ML-DD-RSH-CAM predicts that antisite sulfur on the germanium sublattice in RbCrGeSe2S2 (space group R3, rhombohedral) (remark: further charges may be stable) has a (0/+1) defect level above the top of the valence band of 1.00 eV.
ML-r²SCAN predicts that the (132) surface of Ca2AuIn5 (space group Cmcm) has an E_surf of 0.62 J m-2.